## Sn(100) on HfSi2(111) (C49 structure)
ML-r²SCAN+rVV10 results
remark: this method failed a lab check
work of separation: 1.29 J/m²

## Hg2PbGeP4 (No. 82)
ML-r2SCAN results
remark: without LO-TO splitting
highest zone-center phonon frequency: 371 cm-1

## Mn2BeIn2Se3O15 (No. 9)
ML-r²SCAN+U and HSE06 results
electronic permittivity: 3.25

## 1L MoSi2N4 supported on Pb (111)
ML-r²SCAN+rVV10 with HSE06 band edges results
remark: this method failed a lab check
electron barrier: 0.11 eV

## Sb3Sc on amorphous HfO2 with 2 O/nm² between them
ML-r2SCAN results
remark: a learned potential made the glass; this method failed a lab check
effective work function: 3.99 eV

## Mn2Pd3 (No. 213), one palladium and one manganese atom with their lattice sites swapped, charge: 0
ML-r2SCAN results
energy to exchange two nearby atoms: 0.46 eV

## a-Si–Sb–S (17 at.% Si, 20 at.% Sb and 63 at.% S)
ML-r2SCAN results
remark: a learned potential made the glass
static dielectric constant: 9.9

## thallium in molybdenum at 600 K
ML-r2SCAN results
free energy of segregation to grain boundaries: -1.36 eV

## InAl2N3 (No. 9)
ML-r2SCAN results
shear modulus: 99 GPa

## HfZnGa2 (No. 139)
ML-PBEsol results
estimated band gap: 0.00 eV

## a-Si0.66Ca0.31Y0.03Ox
ML-r²SCAN with HSE06's shift results
remark: a learned potential made the glass; this method failed a lab check
estimated Tauc gap: 6.57 eV

## Ba2Y(CO3)2F3 (Pbcn), Cl on O's site
ML-HSE06 results
remark: further charges may be stable
transition level above valence band (+1/0): 4.11 eV

## Re(0001) on Ta2O5(111) (B-type pentoxide structure)
ML-r²SCAN+rVV10 with HSE06 band edges results
electron barrier: 1.10 eV

## (110)-oriented VFe4Si2 surface (No. 136)
ML-RPBE results
adsorption energy of O by RPBE: -1.20 eV

## R-3m Sb2Te3(0001) on Fm-3m Rb2S(110)
ML-r²SCAN+rVV10 with HSE06 band edges results
valence offset (film less substrate): 0.44 eV

## monolayer Sb2Te3 on As(0001)
ML-r²SCAN+rVV10 results
unrelaxed work of separation: 0.29 J/m²

## (10-11)-oriented Na3Ag3Sb2 surface (No. 166), from the bulk band edges
ML-r²SCAN+rVV10 results
ionization energy: 3.47 eV

## orthorhombic Sr2Si (100)/cubic BaSnO3 (100) heterostructure, lattice match 2
ML-r²SCAN+rVV10 with HSE06 band edges results
valence offset (film less substrate): 3.14 eV

## GaBiS3 (No. 62), carriers: electrons
ML-HSE06 with spin-orbit coupling where it matters, over all directions results
mean electron effective mass: 0.50 m_e

## amorphous Si79La21 oxide
ML-HSE06 results
remark: a learned potential made the glass
estimated gap with tail states: 5.84 eV

## Ni2SiO4 (No. 186)
ML-r²SCAN+U+rVV10 results
estimated band gap: 3.46 eV

## tetragonal KInTe2 (211)/tetragonal HfGeO4 (112) heterostructure, lattice match 2
ML-r²SCAN+rVV10 with HSE06 band edges results
valence offset (film less substrate): 2.70 eV

## Sc4V3WC8 (No. 132)
ML-r2SCAN results
formation energy: -0.55 eV/atom

## BaCl2·2H2O (No. 14), chlorine vacancy defect (VCl)
ML-HSE06 results
remark: further charges may be stable
transition level above valence band (0/-1): 5.79 eV

## (110)-oriented Ti2RhCu2 surface (No. 139)
ML-r2SCAN results
work function: 4.46 eV

## K4SbBrO3 (P1)
ML-r²SCAN+rVV10 results
hole mass: 9.5 m_e

## a-Zr–Te (22 at.% Zr and 78 at.% Te)
ML-r²SCAN+rVV10 results
remark: a learned potential made the glass
Young's modulus: 24.1 GPa

## Zr5Rh6Zn (Immm), neutral Zr vacancy, Zr-rich
ML-r2SCAN results
formation energy: 1.61 eV

## BaSn2 (No. 62), tin vacancy defect (VSn)
ML-DD-RSH-CAM results
remark: further charges may be stable
transition level above valence band (+1/0): 0.20 eV

## a-Si–Sb–Se (7 at.% Si, 16 at.% Sb and 77 at.% Se)
ML-r²SCAN+D3 results
remark: a learned potential made the glass
estimated gap without tail states: 1.30 eV

## (001)-oriented Rh2VSi surface (No. 139)
ML-r2SCAN results
work function: 4.60 eV

## Ti3Sr on amorphous HfO2
ML-r2SCAN results
remark: a learned potential made the glass; this method failed a lab check
effective work function: 3.24 eV